Surrogate-model predictions

Calculations on I4/mmm Ba2PbO4(001) on P63mc KSnAs(10-10) with estimated r2SCAN+rVV10 yield a work of separation of 0.9 J/m².

With estimated r2SCAN+rVV10, we obtain for cubic ScPdSb(100) covered by hexagonal NiSb(10$\bar{1}$0) (remark: this method failed a lab check: work of separation) a work of separation of 1.4 J/m².

With estimated r2SCAN+rVV10, we obtain for scheelite-type SrZnF$_{4}$(101) covered by rhombohedral Al$_{2}$O$_{3}$(01$\bar{1}$2) a work of separation of 1.8 J/m².

With estimated r2SCAN+rVV10, we obtain for cubic InAs(100) covered by hexagonal NbN(10$\bar{1}$0) (remark: this method failed a lab check: work of separation) a work of separation of 0.5 J/m².

With estimated r2SCAN+rVV10, we obtain for cubic PrN(100) covered by orthorhombic ScGe(001) (remark: this method failed a lab check: work of separation) a work of separation of 1.2 J/m².

Calculations on C15 YPt$_{2}$(111) covered by bcc Nb(111) with estimated r2SCAN+rVV10 yield a work of separation of 3.8 J/m².

Calculations on rock-salt NaI(100) covered by ZrSi2-type HfGe$_{2}$(001) with estimated r2SCAN+rVV10 (remark: this method failed a lab check: work of separation) yield a work of separation of 0.4 J/m².

With estimated r2SCAN+rVV10, we obtain for rhombohedral Ni$_{3}$C(11$\bar{2}$3) covered by cubic Ca(100) a work of separation of 2.8 J/m².